Surrogate-model predictions

Pd7Se2(001)/hafnium dihydride (101) stack by ML-estimated r2SCAN+rVV10 -> work of separation 2.62 J/m²
zirconium diboride (10-11)/zirconium disulfide (0001) stack by ML-estimated r2SCAN+rVV10 (remark: this method failed a lab check: work of separation) -> work of separation 0.97 J/m²
hexagonal silicon nitride (10-10)/CaPdF6(01-12) stack by ML-estimated r2SCAN+rVV10 -> work of separation 2.31 J/m²
V3B4(112)/scandium monotelluride (10-10) stack by ML-estimated r2SCAN+rVV10 -> work of separation 1.38 J/m²
P2/c YTaO4(010) on R-3m B6P(10-11) by ML-estimated r2SCAN+rVV10 -> work of separation 2.02 J/m²
platinum(111)/Mg2PN3(100) stack by ML-estimated r2SCAN+rVV10 (remark: this method failed a lab check: work of separation) -> work of separation 1.93 J/m²
molybdenum(110) in contact with divanadium carbide (111) by ML-estimated r2SCAN+rVV10 (remark: this method has passed no lab check, and failed one on pairs that react) -> work of separation 4.52 J/m²
Cmc21 ZrGeTe4(010) on Fd-3m MgAl2O4(110) by ML-estimated r2SCAN+rVV10 -> work of separation 0.44 J/m²
cerium(111) in contact with molybdenum monoboride (112) by ML-estimated r2SCAN+rVV10 (remark: this method has passed no lab check, and failed one on pairs that react) -> work of separation 3.38 J/m²
tantalum disilicide (0001)/niobium tetratelluride (111) stack by ML-estimated r2SCAN+rVV10 -> work of separation 1.7 J/m²
Pnma SrNbO3(010) on Fm-3m MgS(100) by ML-estimated r2SCAN+rVV10 (remark: this method failed a lab check: work of separation) -> work of separation 0.99 J/m²
copper(100)/Ti3AlN(100) stack by ML-estimated r2SCAN+rVV10 -> work of separation 3.06 J/m²
titanium disilicide (001) (Fddd)/NbIr(101) stack by ML-estimated r2SCAN+rVV10 -> work of separation 4.58 J/m²
cubic carbon(111)/magnesium titanate (0001) stack by ML-estimated r2SCAN+rVV10 -> work of separation 0.1 J/m²
Gd2BiO2(103)/indium monosulfide (010) stack by ML-estimated r2SCAN+rVV10 (remark: this method failed a lab check: work of separation) -> work of separation 1.24 J/m²
hexagonal cobalt(0001)/TiRu(100) stack by ML-estimated r2SCAN+rVV10 -> work of separation 4.76 J/m²
monoclinic gallium oxide (100)/strontium hafnate (010) stack by ML-estimated r2SCAN+rVV10 -> work of separation 1.93 J/m²
niobium tetratelluride (110)/Pt3Si(10-1) stack by ML-estimated r2SCAN+rVV10 -> work of separation 1.23 J/m²
TmIn3(110)/LaMg2(100) stack by ML-estimated r2SCAN+rVV10 -> work of separation 2.11 J/m²
Pnma IrSi(101) on Pnma BaCO3(001) by ML-estimated r2SCAN+rVV10 (remark: this method failed a lab check: work of separation) -> work of separation 0.55 J/m²
Fm-3m NaI(100) on Fm-3m K2SnCl6(100) by ML-estimated r2SCAN+rVV10 -> work of separation 0.15 J/m²
P4/mmm CuAu(001) on P63/mmc WB2(10-12) by ML-estimated r2SCAN+rVV10 -> work of separation 3.81 J/m²
Ru5Si3(100)/CuAu3(100) stack by ML-estimated r2SCAN+rVV10 -> work of separation 3.46 J/m²
Pt3Si(11-1)/CuAu3(110) stack by ML-estimated r2SCAN+rVV10 -> work of separation 2.91 J/m²
ScRh3(100)/RbTbS2(10-11) stack by ML-estimated r2SCAN+rVV10 (remark: this method failed a lab check: work of separation) -> work of separation 1.42 J/m²
technetium(10-10)/magnesium tetraboride (101) stack by ML-estimated r2SCAN+rVV10 (remark: this method failed a lab check: work of separation) -> work of separation 3.21 J/m²
rubidium azide (001)/gallium(II) sulfide (0001) stack by ML-estimated r2SCAN+rVV10 -> work of separation 0.16 J/m²
Nb3Si(100)/barium hexafluorogermanate (10-10) stack by ML-estimated r2SCAN+rVV10 (remark: this method failed a lab check: work of separation) -> work of separation 1.18 J/m²
Pd3Sn(111)/Nb5Ge3(101) stack by ML-estimated r2SCAN+rVV10 -> work of separation 3.15 J/m²
Pd3S(001)/fcc cobalt(111) stack by ML-estimated r2SCAN+rVV10 -> work of separation 2.88 J/m²
Ag(111) on MoO3(100) (molybdite structure) by ML-estimated r2SCAN+rVV10 (remark: this method failed a lab check: a work of adhesion's change between two substrates) -> work of separation 0.78 J/m²
magnesium(10-11)/silver aluminum telluride (101) stack by ML-estimated r2SCAN+rVV10 (remark: this method failed a lab check: work of separation) -> work of separation 1.06 J/m²